Estimates, from a fitted model

For each compound: ML-estimated highest zone-center phonon frequency [cm-1]; ML-estimated shear modulus G [GPa]; ML-estimated Young's modulus [GPa]
Zn3Cl2O2: 590 22.4 61
FI: 415 7.2 19
Eu₂SiP₂O₁₀: 1129 60 150
Be₂Te₇Br₆: 496 8.6 22
K₀.₄Rb₀.₆AuC₂N₂: 2261 8.1 21
BaRh₃: 238 37.9 100
TaTlSi₃O₉: 1187 42.8 110
NaCr₀.₅₄Mn₁.₄₆O₄: 711 42.6 100
Ca₀.₂Sr₂.₈Ru₂O₇: 696 58 150
Ce2MgCuO6: 653 66 170
NaTlSe₂: 212 12.6 32
Rb₂PtBr₆ (rubidium hexabromoplatinate): 238 7.0 18
La2Pb2O5Se2: 556 33.3 80
SiNi2Se4: 421 30.2 79
BiS₀.₆₆Se₀.₃₄I: 276 12.1 30
GaAs₀.₅₉P₀.₄₁: 364 50.1 120
FeSbO₃: 701 49.3 130
RbCdCIO3: 1480 12.5 32
SePF₅: 905 7.2 18
Pa3̄ LiS₂: 536 23.0 57
Cu₃CaNb₂O₉: 835 49.1 130
PCuC: 1501 25.5 66
Ba₇GeN₆: 652 21.1 55
TiCuO₃: 778 51 140